Surrogate-model predictions

Task: estimate the ML-HSE06 result for a nearest-neighbor pair of substitutional Si on the Hf sublattice and P in place of one Hf atom in monoclinic HfO2.
Answer: stabilization energy of the pair in P_Hf(+1) + Si_Hf(+1) → P_Hf–Si_Hf(+2) 0.83 eV